Properties predicted by machine learning for possibly hypothetical materials (not simulated directly):

Compound; Symmetry; Case; Method; Remark; Result
La6Mo2PF3; C2/m; -; ML-r2SCAN; -; plasma frequency 1.76 eV
C13H14BClN4O4; No. 2; -; ML-r²SCAN+rVV10; -; mean electron effective mass 7.7 electron masses
Na4Li2Ta3V3O18; P-3m1; Ta vacancy, in the growth that favours it most; ML-r²SCAN with HSE06 band edges; further charges may be stable; formation energy with Fermi level in mid gap 6.04 eV
Zn2Au5; No. 139; (103) surface; ML-r2SCAN; -; surface energy 0.91 J/m²
ZrSiSe/monolayer ZrS3; -; -; ML-r²SCAN+rVV10; -; unrelaxed work of separation 0.30 J/m²
crystalline TiW on amorphous ZrO2; -; -; ML-r2SCAN; "a learned potential made the glass; this method failed a lab check"; effective work function 3.72 eV
ZnScInS3; No. 63; -; ML-r²SCAN and r²SCAN+rVV10; -; electronic permittivity 7.62
YCuO2 (11-22) (P6_3/mmc) on a ZrOS (100) (P2_13) substrate; -; -; ML-r²SCAN+rVV10 with HSE06 band edges; -; valence offset (film less substrate) 0.23 eV